Estimates for ideal, clean interfaces

compound & theory & remark & work of separation [J/m²] \\
\hline
Fm-3m LaTe(100) on R-3m Bi(01-12) & ML-estimated r2SCAN+rVV10 & - & 1.29 \\
Ba$_3$In$_2$O$_6$(001)/lanthanum hafnate (110) stack & ML-estimated r2SCAN+rVV10 & - & 0.84 \\
Cmcm Fe3Al2Si4(010) on Fm-3m Ni(100) & ML-estimated r2SCAN+rVV10 & - & 4.49 \\
Fddd SrN6(001) on Fm-3m LaP(100) & ML-estimated r2SCAN+rVV10 & - & 0.57 \\
strontium(001)/Fe2P-structured palladium silicide (10$\bar{1}$1) stack & ML-estimated r2SCAN+rVV10 & this method has passed no lab check, and failed one on pairs that react & 2.04 \\
Zr$_9$S$_2$(001)/PdGa(100) stack & ML-estimated r2SCAN+rVV10 & - & 3.23 \\
I4/mcm Ni2B(110) on Pm-3m LaMg(110) & ML-estimated r2SCAN+rVV10 & - & 3.59 \\
hexagonal zinc sulfide (0001)B/strontium nitride bromide (0001) stack & ML-estimated r2SCAN+rVV10 & - & 0.26 \\
trivanadium silicide (110)/zinc fluoride (110) stack & ML-estimated r2SCAN+rVV10 & this method failed a lab check: work of separation & 1.9 \\
P21/c HfO2(10-1) on I4/mmm Ba2HfS4(001) & ML-estimated r2SCAN+rVV10 & - & 1.05 \\
β-MoTe$_2$(001)/magnesium titanate (01$\bar{1}$2) stack & ML-estimated r2SCAN+rVV10 & this method failed a lab check: work of separation & 0.34 \\
magnesium silicon arsenide (001)/Cu$_2$ZnGeTe$_4$(001) stack & ML-estimated r2SCAN+rVV10 & - & 1.06 \\
ruthenium aluminide (110)/anti-anatase-structured dimolybdenum nitride (100) stack & ML-estimated r2SCAN+rVV10 & this method has passed no lab check, and failed one on pairs that react & 3.83 \\
yttrium scandate (100)/silver chloride (110) stack & ML-estimated r2SCAN+rVV10 & - & 1.21 \\
P6/mmm MgB2(0001) on P63/mmc WS2(0001) & ML-estimated r2SCAN+rVV10 & this method failed a lab check: work of separation & 0.81 \\
iridium(111)/barium orthoplumbate (110) stack & ML-estimated r2SCAN+rVV10 & this method failed a lab check: work of separation & 1.99 \\